compound  functional  remark  density [g/cm³]
amorphous BaO–Ta2O5–ZrO2 (75.1 mol% BaO, 15.6 mol% Ta2O5, 9.2 mol% ZrO2)  ML-r²SCAN+rVV10  a learned potential made the glass  6.06
amorphous Ni73Zr27 (at.%)  ML-r²SCAN  a learned potential made the glass  8.34
amorphous Co69Pb10B21 (at.%)  ML-r²SCAN  a learned potential made the glass  8.93
amorphous Ni68Al23Nb6Ta3  ML-r²SCAN  a learned potential made the glass  7.98
amorphous SnO2–Lu2O3 (85.1 mol% SnO2, 14.9 mol% Lu2O3)  ML-r²SCAN+rVV10  a learned potential made the glass  7.28
amorphous Ta2O5–SiO2–HfO2 (29 mol% Ta2O5, 38.7 mol% SiO2, 32.3 mol% HfO2)  ML-r²SCAN+rVV10  a learned potential made the glass  6.28
amorphous Ge44Te40Se16 (at.%)  ML-r²SCAN+rVV10  a learned potential made the glass  5.25
amorphous HfO2–Al2O3–SiO2–TiO2 (45.9 mol% HfO2, 17.6 mol% Al2O3, 30.6 mol% SiO2, 5.9 mol% TiO2)  ML-r²SCAN+rVV10  a learned potential made the glass  5.56
amorphous SiO2–SrO (94 mol% SiO2, 6 mol% SrO)  ML-r²SCAN+rVV10  a learned potential made the glass  2.38
amorphous Hf0.74B0.14Si0.12O0.83N0.73  ML-r²SCAN+rVV10  a learned potential made the glass  8.46
amorphous Sb30Se49In21  ML-r²SCAN+rVV10  a learned potential made the glass  5.60
amorphous In2O3-La2O3-Bi2O3 (molar ratio 57:22:21)  ML-r²SCAN+rVV10  a learned potential made the glass  7.04
amorphous Mn76Fe9Si15  ML-r²SCAN  a learned potential made the glass  5.97
amorphous In0.55La0.45O0.52N0.66  ML-r²SCAN+rVV10  a learned potential made the glass  6.42
amorphous Ge21Si10Se36S33 (at.%)  ML-r²SCAN+rVV10  a learned potential made the glass  3.16
amorphous Al76Si12La12 oxynitride with 26% N  ML-r²SCAN+rVV10  a learned potential made the glass  3.62
amorphous La2O3–SnO2 (53.8 mol% La2O3, 46.2 mol% SnO2)  ML-r²SCAN+rVV10  a learned potential made the glass  6.29
amorphous Fe74Ta16B10 (at.%)  ML-r²SCAN  a learned potential made the glass  9.75
amorphous ZnO–SiO2–In2O3–GeO2 (42.4 mol% ZnO, 35.9 mol% SiO2, 8.7 mol% In2O3, 13 mol% GeO2)  ML-r²SCAN+rVV10  a learned potential made the glass  4.42
amorphous Te70Ge20Sn10  ML-r²SCAN+rVV10  a learned potential made the glass  5.63
amorphous Ba0.61Hf0.39O1.25N0.09  ML-r²SCAN+rVV10  a learned potential made the glass  6.62
amorphous Sn59Ge25W13Al3 oxide  ML-r²SCAN+rVV10  a learned potential made the glass  5.88
amorphous Ta83Nb9Zr6La2 oxide  ML-r²SCAN+rVV10  a learned potential made the glass  7.08
amorphous Hf0.92B0.08O0.42N1.03  ML-r²SCAN+rVV10  a learned potential made the glass  9.87